According to ML-r2SCAN meta-GGA, Tb2MnAl4Rh2Au4 (P31m) has a lowest plasmon of 14.1 eV.
According to ML-r2SCAN meta-GGA, SrRu2Al3 (Cmcm) has a lowest plasmon of 15.1 eV.
At the ML-r2SCAN meta-GGA level, Zr2Co5Si2B (Pnma) shows a lowest plasmon of 20.0 eV.
According to ML-r2SCAN meta-GGA, Hg6TaO8 (Fm-3m) has a lowest plasmon of 1.2 eV.
According to ML-r2SCAN meta-GGA, ScPd5Ge (P4/mmm) has a lowest plasmon of 10.2 eV.
According to ML-r2SCAN meta-GGA, TbCo2B2Te (I4/mmm) has a lowest plasmon of 17.8 eV.
According to ML-r2SCAN meta-GGA, La4CaZn (P4/mmm) has a lowest plasmon of 10.1 eV.
At the ML-r2SCAN meta-GGA level, BaPdIn9 (P63/mmc) shows a lowest plasmon of 10.9 eV.
At the ML-r2SCAN meta-GGA level, Mg3TiPd12 (P4/mmm) shows a lowest plasmon of 8.9 eV.
According to ML-r2SCAN meta-GGA, BaSrAlIn (F-43m) has a lowest plasmon of 9.5 eV.
According to ML-r2SCAN meta-GGA, Ba3Ag2Ga4 (C2/m) has a lowest plasmon of 9.7 eV.
According to ML-r2SCAN meta-GGA, Ca2BiSb2 (I4/mmm) has a lowest plasmon of 13.0 eV.
According to ML-r2SCAN meta-GGA, Sr6ZrSc2Ni3 (P-42m) has a lowest plasmon of 8.7 eV.
According to ML-r2SCAN meta-GGA, La2Zn4InSn3 (Pnnn) has a lowest plasmon of 12.6 eV.
At the ML-r2SCAN meta-GGA level, CaMg2V2 (I4/mmm) shows a lowest plasmon of 11.4 eV.
According to ML-r2SCAN meta-GGA, Hf2RuB6 (Pbam) has a lowest plasmon of 22.9 eV.
According to ML-r2SCAN meta-GGA, Ir2GeP (Pmc21) has a lowest plasmon of 22.6 eV.
At the ML-r2SCAN meta-GGA level, BaLaIn2Si2Pd7 (P4/mmm) shows a lowest plasmon of 11.8 eV.
At the ML-r2SCAN meta-GGA level, RuNb2Pt (Ama2) shows a lowest plasmon of 12.6 eV.
At the ML-r2SCAN meta-GGA level, Mg5HfZn4 (P4/mmm) shows a lowest plasmon of 12.6 eV.
At the ML-r2SCAN meta-GGA level, Y8NP3S4 (R-3m) shows a lowest plasmon of 1.8 eV.
At the ML-r2SCAN meta-GGA level, Cu6AuGe2 (P-62m) shows a lowest plasmon of 14.6 eV.
At the ML-r2SCAN meta-GGA level, BaMg9Rh2 (I41/amd) shows a lowest plasmon of 10.4 eV.
At the ML-r2SCAN meta-GGA level, CaRh3SnSi (P-6m2) shows a lowest plasmon of 15.2 eV.
At the ML-r2SCAN meta-GGA level, Th4TiNiGe8C (Pmm2) shows a lowest plasmon of 16.1 eV.
According to ML-r2SCAN meta-GGA, Sr4Al3Ir2 (C2/m) has a lowest plasmon of 10.9 eV.
At the ML-r2SCAN meta-GGA level, Hf2NiSnN (P21/m) shows a lowest plasmon of 16.6 eV.
At the ML-r2SCAN meta-GGA level, Y2Ni3AuSi4 (P-4m2) shows a lowest plasmon of 17.3 eV.
According to ML-r2SCAN meta-GGA, Hf6Pb3C4 (P-6m2) has a lowest plasmon of 17.3 eV.
At the ML-r2SCAN meta-GGA level, SrCa2La2 (P4/mbm) shows a lowest plasmon of 8.2 eV.
According to ML-r2SCAN meta-GGA, Nb3Cr4Re8Ni12P12 (Cm) has a lowest plasmon of 22.8 eV.
At the ML-r2SCAN meta-GGA level, Ni12Ga3Ge (P4/mmm) shows a lowest plasmon of 17.3 eV.